Estimated by a model fitted to DFT

| formula | symmetry | system | method | rate-limiting migration barrier [eV] |
|---|---|---|---|---|
| SiC | P63mc | interstitially diffusing Mo in the +3 charge state, 4H | surrogate r2SCAN | 2.9 |